# Output of a DFT surrogate

[ML-hybrid DFT (HSE06)] SiPF₇ (Pmn2₁, no. 31), (011) surface, from the bulk band edges: ionization potential = 9.3 eV
[ML-hybrid DFT (HSE06)] SnSeS (P3m1, no. 156), (112̄2) surface, from the bulk band edges: ionization potential = 6.7 eV
[ML-hybrid DFT (HSE06)] NiP₂ (C2/c, no. 15), (110) surface, from the bulk band edges: ionization potential = 5.4 eV
[ML-hybrid DFT (HSE06)] SeO3 (C2/m), (001) surface, from the bulk band edges: ionization potential = 10.5 eV
[ML-hybrid DFT (HSE06)] RaZr₄P₆O₂₄ (R3̄, no. 148), (101̄4) surface, from the bulk band edges: ionization potential = 8.3 eV
[ML-DFT (r2SCAN)] Mg₃SrSe₄O₁₆ (P4̄, no. 81), (100) surface, from the bulk band edges: ionization potential = 9.1 eV
[ML-hybrid DFT (HSE06)] BaB2O4 (C2/c), (10-1) surface, from the bulk band edges: ionization potential = 7.2 eV
[ML-r2SCAN+rVV10] WOS (P-3m1), (0001) surface, from the bulk band edges: ionization potential = 5.6 eV
[ML-hybrid DFT (HSE06)] CrBiO₄Cl (C2/m, no. 12), (100) surface, from the bulk band edges: ionization potential = 8.9 eV
[ML-hybrid DFT (HSE06)] ZrSc₂O₅ (P6₃/mmc, no. 194), (101̄2) surface, from the bulk band edges: ionization potential = 6.8 eV
[ML-hybrid DFT (HSE06)] CdLaCsTe₃ (Cmcm, no. 63), (221) surface, from the bulk band edges: ionization potential = 5.0 eV
[ML-hybrid DFT (HSE06)] Al2NiAg2As6S15 (P-1), (10-2) surface, from the bulk band edges: ionization potential = 6.2 eV